face-centered tetragonal indium, Zn in dilute solid solution | ML-r²SCAN | E_sol relative to the pure solute element: 0.41 eV
Rh (rhodium) [I-43m], Al in dilute solid solution | ML-r²SCAN | E_sol relative to the pure solute element: -2.11 eV
Sn [Fd-3m], dilute Cu solute | ML-r²SCAN | E_sol relative to the pure solute element: 1.29 eV
Ru (ruthenium) [P63/mmc], Sb in dilute solid solution | ML-r²SCAN | E_sol relative to the pure solute element: 1.01 eV